# Surrogate-model predictions for real and hypothetical materials (not calculations)

With an ML model of the study of a defect (r2SCAN, against HSE06's band edges), we obtain for interstitial H (H(i)) in double perovskite Ca2MgWO6 (remark: further charges may be stable) a ΔEf of the defect at midgap under optimal growth conditions for its formation of 0.26 eV.

With ML-r2SCAN with HSE06 band edges, we obtain for Na on the K site (Na(K)) in K3AgO2 in Ibam (in the growth that favours it most) (remark: further charges may be stable) a defect formation energy with EF halfway between the VBM and CBM of 0.19 eV.

With ML-r2SCAN with HSE06 band edges, we obtain for Pd on the Fe site (Pd(Fe)) in Fe6TeO12 in R-3 (in the growth that favours it most) (remark: further charges may be stable) a defect formation energy with EF halfway between the VBM and CBM of 1.11 eV.

Calculations on Ba on the Rb site (Ba(Rb)) in Rb7Ga3Ag14Se11 in P-1 (in the growth that favours it most) with ML-r2SCAN with HSE06 band edges (remark: further charges may be stable) yield a defect formation energy with EF halfway between the VBM and CBM of 0.59 eV.

With ML-r2SCAN with HSE06 band edges, we obtain for C on the O site (C(O)) in CaGe2O5 in Pbam (in the growth that favours it most) (remark: further charges may be stable) a defect formation energy with EF halfway between the VBM and CBM of 4.38 eV.

Calculations on interstitial Sn (Sn(i)) in La3YO6 in R-3 with an ML model of the study of a defect (r2SCAN, against HSE06's band edges) (remark: further charges may be stable) yield a ΔEf of the defect at midgap under optimal growth conditions for its formation of 2.49 eV.

Calculations on Ni on the Cu site (Ni(Cu)) in AgCuHgSiS4 in I-4 (in the growth that favours it most) with ML-r2SCAN with HSE06 band edges (remark: further charges may be stable) yield a defect formation energy with EF halfway between the VBM and CBM of 0.42 eV.

Calculations on Sn on the Sb site (Sn(Sb)) in BiSb7Te12 in C2/m with an ML model of the study of a defect (r2SCAN+rVV10, against HSE06's band edges) (remark: further charges may be stable) yield a ΔEf of the defect at midgap under optimal growth conditions for its formation of -0.22 eV.

Calculations on Zr on the Ta site (Zr(Ta)) in Na2TaNbO6 in R3 with an ML model of the study of a defect (r2SCAN, against HSE06's band edges, with one trapped carrier's self-interaction removed) (remark: further charges may be stable) yield a ΔEf of the defect at midgap under optimal growth conditions for its formation of 0.38 eV.

Calculations on Li on the Mg site (Li(Mg)) in MgGeN2 in Pbca (in the growth that favours it most) with ML-r2SCAN with HSE06 band edges (remark: further charges may be stable) yield a defect formation energy with EF halfway between the VBM and CBM of 1.36 eV.

With ML-r2SCAN+rVV10 with HSE06 band edges, we obtain for a vacant Nd site (Va(Nd)) in NdNiSb in F-43m (in the growth that favours it most) (remark: further charges may be stable) a defect formation energy with EF halfway between the VBM and CBM of 2.09 eV.

With an ML model of the study of a defect (r2SCAN, against HSE06's band edges), we obtain for interstitial Pd (Pd(i)) in VP2O6 in C2 (remark: further charges may be stable) a ΔEf of the defect at midgap under optimal growth conditions for its formation of 3.14 eV.

Calculations on Se on S's site in CuInS2 in I-42d (in the growth that favours it most) with ML-r2SCAN with HSE06 band edges (remark: further charges may be stable) yield a defect formation energy with EF halfway between the VBM and CBM of 0.04 eV.

Calculations on Mg on the La site (Mg(La)) in Ba2LaTaO6 in P21/c (in the growth that favours it most) with ML-r2SCAN with HSE06 band edges (remark: further charges may be stable) yield a defect formation energy with EF halfway between the VBM and CBM of 0.15 eV.

With an ML model of the study of a defect (r2SCAN+rVV10, against HSE06's band edges), we obtain for interstitial Cu (Cu(i)) in Ag2HgGeTe3S in Cm (remark: further charges may be stable) a ΔEf of the defect at midgap under optimal growth conditions for its formation of 0.73 eV.

With an ML model of the study of a defect (r2SCAN+rVV10, against HSE06's band edges, with one trapped carrier's self-interaction removed), we obtain for Te on the I site (Te(I)) in Sn3I4H2 in Fdd2 (remark: further charges may be stable) a ΔEf of the defect at midgap under optimal growth conditions for its formation of 0.12 eV.

Calculations on F on the S site (F(S)) in Rb3PaNp3S8 in R-3m (in the growth that favours it most) with ML-r2SCAN+rVV10 with HSE06 band edges (remark: further charges may be stable) yield a defect formation energy with EF halfway between the VBM and CBM of 0.78 eV.

With ML-r2SCAN with HSE06 band edges, we obtain for La on the Ba site (La(Ba)) in RaBa4O5 in P21/c (in the growth that favours it most) (remark: further charges may be stable) a defect formation energy with EF halfway between the VBM and CBM of -1.60 eV.

With ML-r2SCAN with HSE06 band edges, we obtain for F on the S site (F(S)) in Cu3VS4 in P-43m (in the growth that favours it most) (remark: further charges may be stable) a defect formation energy with EF halfway between the VBM and CBM of 1.76 eV.

Calculations on Sb on Si's site in Si2Se3S in Cm (in the growth that favours it most) with ML-r2SCAN+rVV10 with HSE06 band edges (remark: further charges may be stable) yield a defect formation energy with EF halfway between the VBM and CBM of 1.31 eV.

Calculations on interstitial H (H(i)) in Fe2WO6 in P42/mnm (in the growth that favours it most) with ML-r2SCAN with HSE06 band edges (remark: further charges may be stable) yield a defect formation energy with EF halfway between the VBM and CBM of -0.29 eV.

With ML-r2SCAN with HSE06 band edges, we obtain for a Ge antisite on the Zr site (Ge(Zr)) in Zr3GeO8 in I-42m (in the growth that favours it most) (remark: further charges may be stable) a defect formation energy with EF halfway between the VBM and CBM of 0.65 eV.

With ML-r2SCAN with HSE06 band edges, we obtain for an O antisite on the C site (O(C)) in C5H6O4 in P-1 (in the growth that favours it most) (remark: further charges may be stable) a defect formation energy with EF halfway between the VBM and CBM of 0.91 eV.

With ML-r2SCAN with HSE06 band edges, we obtain for interstitial H (H(i)) in SnSb2O4 in P42/mbc (in the growth that favours it most) (remark: further charges may be stable) a defect formation energy with EF halfway between the VBM and CBM of 1.20 eV.